Within ML-r²SCAN+rVV10, the Ni(001)/V$_{2}$C(110) interface (remark: this method failed a lab check) is found to have an interfacial cleavage energy of 4.64 J/m^2.

the Sn(100)/baddeleyite-type ZrO$_{2}$(111) interface was studied in ML-r²SCAN+rVV10 (remark: this method failed a lab check), where its interfacial cleavage energy equals 0.52 J/m^2.